Machine-learning estimates, not calculations

{"compound": "I4/m Hf5Te4(110) on I4/mmm TiAl3(001)", "method": "ML-predicted r2SCAN+rVV10", "W_sep [J/m^2]": 1.95}
{"compound": "orthorhombic Te2SO7 (110) on top of orthorhombic As2SO6 (001)", "method": "ML-predicted r2SCAN+rVV10", "W_sep [J/m^2]": 0.33}